Learned estimates of DFT results for possibly hypothetical materials (not simulated directly):

We ran ML-HSE06 on CaV2O6 (P-31m) and found that its electronic permittivity is 5.49.
We ran ML-r2SCAN, quasi-harmonic to first order on YScPd2Bi2 (Pm) and found that its mean linear thermal expansion at 300 K by r2SCAN is 11.2 10⁻⁶/K.
When the junction between Ba0.5Sr0.5TiO3 and SrZr0.75Ti0.25O3 grown on YInO3(001) is calculated with an ML model of a dielectric-dependent hybrid with spin–orbit coupling (remark: this method failed a lab check), the hole barrier from the first layer into the second is 0.67 eV.
We ran ML-r2SCAN with hybrid band edges on the a-Ti2Nb2O9–1L WSe2 interface (remark: a learned potential made the glass; this method failed a lab check) and found that its electron barrier is -0.41 eV.